Estimates, from a fitted model

For each compound: ML-estimated enthalpy of formation ΔH_f [eV atom⁻¹]; ML-estimated thermal conductivity λ [W m⁻¹ K⁻¹]
Rb2LiYF6 -3.6 1.4
hafnium(IV) bromide -1.6 0.9
Sc2C2 -0.71 21
BrOY -3.3 3.9
bromine(V) oxide 0.03 2.2
F2HgNa -2.0 2.1
Sb2AsSCl10Br -0.69 0.53
KSn2 -0.26 1.6
BrF9Rb4 -2.2 0.68
Ag2Sb 0.01 25
Br9Cs3Sm2 -2.2 0.42
Sr2Pb0.99Ti0.01O4 -2.3 1.7
Cs5F14Fe3 -2.8 1.5
BaO13W6 -2.2 4.7
Ba2BIO3 -2.9 1.8
orthorhombic CuH4K2 (space group Cmce, No. 64) -0.17 2.1
I22La3 -0.8 0.51
CsBiAs4O12 -1.5 1.7
Na3Ge -0.17 2.8
As3In -0.09 1.7
Ni2RuGe -0.25 14
Cl6SiTl2 -1.3 0.47
Al2F2O4Zr -3.7 6.8
Br6Rb2Re -1.2 0.65